Estimates, from a fitted model

For each compound: ML-estimated formation enthalpy [eV/atom]; ML-estimated thermal conductivity [W m⁻¹ K⁻¹]; ML-estimated highest phonon frequency [cm⁻¹]
Ti₆Ga₅ | -0.46 10.8 331
KPb₀.₈₂Ge₀.₁₈I₃ | -1.0 0.274 159
GaH₃O₃ | -1.5 3.95 3180
Ag3Se2Br | -0.25 0.279 189
Ag₅Sb | -0.01 38.1 149
rhombohedral TlCsSe₂ (R3̄m, rhombohedral) | -0.77 0.470 201
GaO₃ | -1.2 6.2 968
AlAu2 | -0.34 37.1 237
CoBr3 | -0.59 1.28 276
monoclinic KFe(SeO₄)₂ (C2/m, monoclinic) | -1.2 2.80 949
Ni₀.₉₆Rh₀.₀₄ | -0.01 116 296
Dy₄Sb₃ | -1.2 2.90 184
Na₆As₀.₅P₀.₅BrO₅ | -2.0 1.72 893
Li6Y2Fe3Bi7 | -0.44 3.18 318
Cu₃BiSe₃ | -0.25 0.483 216
Ce₂Rh | -0.57 3.74 164
FeGePt2 | -0.35 8.9 198
cubic Ge₄O₁₇ (F4̄3m, cubic) | -0.78 5.3 1116
HoS2 | -1.9 2.59 383
NiRh₂O₄ (nickel rhodite) | -1.0 7.5 631
Mn₅Fe₃ | -0.05 12.1 312
CoS₀.₈₆₃₃Bi₀.₀₂₆₇ | -0.49 5.9 375
Zn₇GeN₆ | -0.21 6.7 694
Li(AgS)2 | -0.53 2.32 363
GaBi₂ | -0.08 12.6 139
MgO₄Se | -1.7 5.2 976
monoclinic Zr₄Li₅ (C2/m, monoclinic) | 0.01 16.9 354
Nd₇Se₆Cl₉ | -2.5 1.31 248
Li₀.₈₅K₀.₁₅Br | -1.9 1.15 215
Mn₉Cu₃₁ | 0.00 58 252
orthorhombic Nb₃NiIn₃ (Cmcm, orthorhombic) | -0.19 13.2 285
Rb₂Fe₃O₄ | -1.6 3.21 644